{"compound": "monoclinic CdCu₂SiSe₂S₂", "space_group": "C2, No. 5", "method": "ML-r²SCAN+rVV10, averaged at 300 K", "avg. m_h* [m_e]": 0.99}
{"compound": "trigonal calcium tin telluride (Ca₂SnTe₃)", "space_group": "P-3m1, No. 164", "method": "ML-r²SCAN+rVV10", "effective mass of holes [m_e]": 0.48}
{"compound": "monoclinic KH₃Se₂O₈", "space_group": "P2₁/c, No. 14", "method": "ML-r²SCAN", "effective mass of holes [m_e]": 17.4}
{"compound": "monoclinic copper cerium bromide (Cu₂CeBr₆)", "space_group": "P2₁/c, No. 14", "method": "ML-r²SCAN+rVV10", "effective mass of holes [m_e]": 7.6}
{"compound": "orthorhombic bismuth copper oxide (BiCuO₂)", "space_group": "Immm, No. 71", "method": "ML-r²SCAN", "effective mass of holes [m_e]": 1.62}
{"compound": "Ag3SeF", "space_group": "R3", "method": "ML-r²SCAN", "effective mass of holes [m_e]": 1.03}
{"compound": "orthorhombic Tl₂Sr₂K₅Cs₃Br₁₄", "space_group": "Pbam, No. 55", "method": "ML-r²SCAN+rVV10", "effective mass of holes [m_e]": 3.09}
{"compound": "monoclinic bismuth cobalt tin oxide (Bi₂CoSnO₆)", "space_group": "C2/c, No. 15", "method": "ML-r²SCAN+U", "effective mass of holes [m_e]": 6.1}
{"compound": "monoclinic lanthanum aluminum tungsten nitride (La₂AlWN₅)", "space_group": "P2₁/c, No. 14", "method": "ML-r²SCAN, averaged at 300 K, over all directions", "avg. m_h* [m_e]": 1.87}
{"compound": "rhombohedral UHOS", "space_group": "R3m, No. 160", "method": "ML-r²SCAN+rVV10", "effective mass of holes [m_e]": 13.4}
{"compound": "orthorhombic Ba₂SiF₈", "space_group": "Pnma, No. 62", "method": "ML-r²SCAN", "effective mass of holes [m_e]": 10.4}
{"compound": "orthorhombic Cu₂GeO₃", "space_group": "P2₁2₁2₁, No. 19", "method": "ML-r²SCAN, averaged at 300 K, over all directions", "avg. m_h* [m_e]": 3.7}
{"compound": "monoclinic Nb₂MgO₂F₈", "space_group": "C2/m, No. 12", "method": "ML-r²SCAN+rVV10", "effective mass of holes [m_e]": 10.7}
{"compound": "CaVGe2O6", "space_group": "C2/c", "method": "ML-r²SCAN+U", "effective mass of holes [m_e]": 14.9}
{"compound": "orthorhombic Mg₉GeP₄N₆", "space_group": "Cmc2₁, No. 36", "method": "ML-r²SCAN, averaged at 300 K, over all directions", "avg. m_h* [m_e]": 0.88}
{"compound": "rhombohedral potassium beryllium tin fluoride (K₂Be₂SnF₈)", "space_group": "R-3m, No. 166", "method": "ML-HSE06 with spin-orbit coupling where it matters, averaged at 300 K", "HSE06 mean hole effective mass m_h* [m_e]": 5.9}
{"compound": "monoclinic ordered PI₀.₅Cl₀.₅", "space_group": "C2/c, No. 15", "method": "ML-r²SCAN+rVV10", "effective mass of holes [m_e]": 1.01}
{"compound": "monoclinic rubidium cobalt oxide (Rb₈Co₃O₈)", "space_group": "C2/m, No. 12", "method": "ML-r²SCAN+U", "effective mass of holes [m_e]": 26.1}
{"compound": "cubic Si₃HfSr₄O₁₂", "space_group": "Im-3, No. 204", "method": "ML-r²SCAN+U", "effective mass of holes [m_e]": 4.5}
{"compound": "Cu4O(VO4)2", "space_group": "P-1", "method": "ML-r²SCAN", "effective mass of holes [m_e]": 9.8}
{"compound": "monoclinic PbSi₃O₈", "space_group": "P2, No. 3", "system": "carriers: both", "method": "ML-HSE06 with spin-orbit coupling where it matters, averaged at 300 K, over all directions", "HSE06 mean hole effective mass m_h* [m_e]": 6.2}
{"compound": "Mg2Nb6CdO18", "space_group": "R3", "method": "ML-r²SCAN", "effective mass of holes [m_e]": 5.6}
{"compound": "Er2HfMgHgS7", "space_group": "P3m1", "method": "ML-r²SCAN", "effective mass of holes [m_e]": 1.06}
{"compound": "monoclinic Ta₂Al₂Ca₄Li₂ON₈", "space_group": "P2₁/c, No. 14", "method": "ML-r²SCAN", "effective mass of holes [m_e]": 2.06}